{"compound": "Sc3Mg3Zn", "space_group": "C2/m", "method": "ML-DFT (r2SCAN)", "E_f [eV/atom]": -0.09}
{"compound": "HfTiO4 on a single-layer WS2 substrate", "method": "ML-r2SCAN with hybrid band edges", "remark": "a learned potential made the glass; this method failed a lab check", "conduction-edge offset (HfTiO4 relative to WS2) [eV]": 0.69}
{"compound": "LiK3GeO4", "space_group": "P2_1/c, monoclinic", "method": "ML-HSE06, on the structure from r2SCAN+rVV10", "high-frequency dielectric constant (HSE06)": 2.59}
{"compound": "PbZrK2Br4Cl4", "space_group": "Pc, monoclinic", "method": "ML-r2SCAN+rVV10", "conduction-band effective mass [mₑ]": 4.9}
{"compound": "GaCuBaP2", "space_group": "P3m1, trigonal", "method": "ML-DFT (r2SCAN)", "predicted band gap [eV]": 0.00}
{"compound": "Sn2Ag4CdZnSe8", "space_group": "R3, rhombohedral", "system": "H interstitial (H_i)", "method": "an ML model of the study of a defect (r2SCAN, against HSE06's band edges)", "remark": "further charges may be stable", "ΔE_f of the defect at midgap under optimal growth conditions for its formation [eV]": 1.09}
{"compound": "Ti2In3N5", "space_group": "Cmc2_1, orthorhombic", "method": "ML-DFT (r2SCAN)", "E_f [eV/atom]": -0.71}
{"compound": "PtSn2/InAlAs2 (110) interface", "method": "ML-DFT (r2SCAN)", "interface energy E_int [J m⁻²]": 0.71}